Estimates, from a fitted model

Columns: ML-estimated heat of formation [eV/atom]; ML-estimated thermal conductivity [W/(cm K)]; ML-estimated indentation hardness [GPa]
Gd₂Ir₃I₁₅ | -0.74 0.0079 1.10
Tm₄LuPO₁₀ | -3.73 0.0208 9.0
VRhIn | -0.31 0.0481 4.04
NbAl0.35Cu1.65 | -0.16 0.203 8.3
Sc₄In₃Cu₁₂Hg | -0.31 0.242 5.1
BaCe₂HfTe₄O₁₅ | -2.38 0.0133 5.2
Sb₅H₅Cl₅NS | -0.43 0.0080 1.04
Cu₂NF | -0.31 0.053 2.48
La₂NBr₃ | -2.24 0.0136 1.94
CeSO5 [P21/m] | -2.51 0.0355 4.65
EuMn₁₂ | -0.05 0.0435 5.8
Ga2Ni | -0.34 0.73 4.44
CsCrI4 | -0.97 0.0052 0.98
TlCl₃ (thallic chloride) | -0.82 0.0077 0.464
P₂S₃ (diphosphorus trisulfide) | -0.25 0.0291 0.53
Li₂SnF₆ (lithium hexafluorostannate) [P2₁/c] | -2.99 0.0417 2.01